Approximate values from a learned model for known or invented materials

ML-r2SCAN+rVV10 with HSE06 band edges gives B1 MgO(100) on cubic Ca3BiN(110) a valence band offset ΔEv (positive if lower in Ca3BiN) of -4.71 eV. ML-r2SCAN gives a RuW gate on a-SiO2 (remark: a learned potential made the glass; this method failed a lab check) an effective metal work function of 4.19 eV. ML-r2SCAN, quasi-harmonic to first order predicts that cubic Ca2Co6B (No. 225) has a r2SCAN-calculated average linear thermal expansivity at T = 300 K of 15.5 ppm/°C. ML-r2SCAN predicts that a CdMo gate on a-HfSiO4 (remark: a learned potential made the glass; this method failed a lab check) has an effective metal work function of 4.01 eV. ML-r2SCAN+rVV10 gives Ba(110)/MgWO4(010) (remark: this method failed a lab check) an ideal work of separation of 1.13 J/m2. ML-r2SCAN gives the CoSn2/Si(111) interface, with Cl segregation an interfacial energy γ of 0.23 J/m2. ML-r2SCAN with HSE06 band edges gives an osmium vacancy defect (VOs) in trigonal OsP2O6 (No. 164) (remark: further charges may be stable) a trap level Et − Ev (0/-1) of 1.10 eV. ML-G0W0 with spin-orbit coupling gives triclinic Li2C2O2N8·4H2O (No. 2) a predicted bandgap of 6.02 eV.